Surrogate-model predictions for materials that may not exist (not calculations)

formula; symmetry; method; interband ε2 (1.25 eV)
intermetallic Hf3In2Ga; Cmcm, orthorhombic; ML-r2SCAN meta-GGA; 24.2
hafnium gold carbide (Hf2AuC); P6_3/mmc, hexagonal; ML-r2SCAN meta-GGA; 24.9